{"formula": "NiPt3Al6", "sg": "P3m1", "xc": "ML-DFT-r2SCAN", "interband contribution to ε2 at 1.25 eV": 14.4}
{"formula": "In2Mn2Ba2Po3Te3Se2", "sg": "P1, triclinic", "xc": "ML-DFT-HSE06", "refractive index": 2.77}